## amorphous Sn0.65B0.35O1.825
ML-r²SCAN+rVV10 results
remark: a learned potential made the glass
average coordination number of the cations: 5.07

## At2 Zr1 in No. 164
ML-r²SCAN+rVV10 results
phonon free energy at 1000 K: -564 meV atom⁻¹

## Co3 Pt3 Sc12 Si2 Sn2 in No. 12
ML-DFT-r2SCAN results
R(633 nm): 50.7 %

## Ca1 Mn4 O5 in No. 186
ML-r²SCAN+U results
saturation magnetic polarisation Js: 0.002 T